Approximate values: calculated results with some random noise added.

Estimated segregation energy (from the interior of Si) for Sn substituting for Ge or Si at the Si0.5Ge0.5/Si(110) heterointerface (2D concentration of 1.19×10¹⁴ atoms per cm²) (remark: the alloy is an ordered stand-in) (approximate r2SCAN meta-GGA): -0.07 eV.
For Zn in place of Ga or In at the interface of In0.25Ga0.75N on GaN(0001) (2.85×10¹⁴ per cm²), the segregation energy (from the interior of In0.25Ga0.75N) at the approximate HSE06 hybrid DFT level of theory is about 0.0 eV.
Within approximate r2SCAN meta-GGA, the segregation energy (from the interior of Si) for Cl as an interstitial at the interface of Si on Si0.75Ge0.25(001) (1.66×10¹⁴ per cm²) (remark: the alloy is an ordered stand-in) comes to 0.1 eV.
Within approximate r2SCAN meta-GGA, the segregation energy (from the interior of Ge) for Te_Ge at the GaAs/Ge(001) heterointerface (2D concentration of 1.55×10¹⁴ atoms per cm²) comes to about -0.17 eV.
The approximate HSE06 hybrid DFT result for the segregation energy (from the interior of Al0.5Ga0.5As) of Ge substituting for Al or Ga at the Al0.5Ga0.5As/GaAs(001) interface (2D concentration of 1.56×10¹⁴ atoms per cm²) is about -0.01 eV.
When In substituting for Ge or Si at the interface of Ge grown on Si0.25Ge0.75(001) (2D concentration of 1.59×10¹⁴ atoms per cm²) (remark: the alloy is an ordered stand-in) is treated with approximate r2SCAN meta-GGA, the segregation energy (from the interior of Si0.25Ge0.75) is -0.18 eV.
For Pb substituting for Ge or Si at the Si/Si0.75Ge0.25(001) interface (2D concentration of 0.83×10¹⁴ atoms per cm²) (remark: the alloy is an ordered stand-in), we find the approximate r2SCAN meta-GGA segregation energy (from the interior of Si) to be about -0.1 eV.
With exchange and correlation described by approximate r2SCAN meta-GGA, the segregation energy (from the interior of GaAs) for Mn substituting for Ga or In at the In0.5Ga0.5P/GaAs(001) interface (2D concentration of 1.56×10¹⁴ atoms per cm²) is -0.19 eV.
If approximate r2SCAN meta-GGA is used for Mg in place of Al or Ga at the interface of Al0.25Ga0.75As on GaAs(001) (0.78×10¹⁴ per cm²), the resulting segregation energy (from the interior of Al0.25Ga0.75As) is 0.0 eV.
The approximate HSE06 hybrid DFT functional places the segregation energy (from the interior of AlN) for interstitial F at the AlN/GaN(0001) interface (2D concentration of 2.85×10¹⁴ atoms per cm²) at 0.4 eV.
The segregation energy (from the interior of Si0.75Ge0.25) obtained with approximate r2SCAN meta-GGA for Cl as an interstitial at the interface of Si0.75Ge0.25 on Si(001) (0.84×10¹⁴ per cm²) (remark: the alloy is an ordered stand-in) is about 0.06 eV.
Our approximate r2SCAN meta-GGA estimate of the segregation energy (from the interior of Si) for Tl_Si at the GaP/Si(001) heterointerface (2D concentration of 0.84×10¹⁴ atoms per cm²) is about -0.70 eV.
The approximate HSE06 hybrid DFT number for the segregation energy (from the interior of Ge) of beryllium replacing germanium or silicon at the interface of Si0.5Ge0.5 grown on (001)-oriented germanium (2D concentration of 1.55×10¹⁴ atoms per cm²) (remark: the alloy is an ordered stand-in) is about 0.04 eV.
For reference, the approximate HSE06 hybrid DFT segregation energy (from the interior of GaAs) for B in place of Al or Ga at the interface of Al0.5Ga0.5As on GaAs(001) (1.56×10¹⁴ per cm²) is about 0.0 eV.
Density functional theory with approximate r2SCAN meta-GGA puts the segregation energy (from the interior of Si) for Te substituting for Ge or Si at the Si0.5Ge0.5/Si(110) heterointerface (2D concentration of 0.6×10¹⁴ atoms per cm²) (remark: the alloy is an ordered stand-in) at -0.05 eV.
Question: For N in place of As or P at the interface of In0.5Al0.5As on InP(001) (1.43×10¹⁴ per cm²), what is the segregation energy (from the interior of InP) in approximate r2SCAN meta-GGA? Answer: about -0.30 eV.
For reference, the approximate r2SCAN meta-GGA segregation energy (from the interior of GaAs) for Sc substituting for Al or Ga at the AlAs/GaAs(001) interface (2D concentration of 0.78×10¹⁴ atoms per cm²) is -0.12 eV.
With exchange and correlation described by approximate HSE06 hybrid DFT, the segregation energy (from the interior of Al0.25Ga0.75N) for Al0.25Ga0.75N on (0001) GaN with C substitution for N at the interface (2D concentration of 2.85×10¹⁴ atoms per cm²) is -0.38 eV.
